Ba0.5Pb0.5Hf0.75Sn0.25O3/AgNbO3 on BaSnO3(001); an ML model of a dielectric-dependent hybrid+SOC (remark: this method failed a lab check); electron barrier from the first layer into the second: -1.95 eV